Output of a DFT surrogate for possibly hypothetical materials.

* Ca3Hf2Mg4Si6Ge2 in Cm: ML-r2SCAN meta-GGA (remark: without LO-TO splitting) highest zone-center phonon frequency 404 cm-1
* CdPbF4 in R3, neutral vacancy on the F sublattice, F-rich regime: ML-r2SCAN+U formation energy 4.8 eV
* Ru(0001) on OsB2(210) (ruthenium diboride structure): ML-r2SCAN+rVV10 (remark: this method failed a lab check) work of separation 4.2 J/m²
* Cu3MoO5(SeO4) in Pnma: ML-HSE06 hybrid DFT estimated band gap 3.5 eV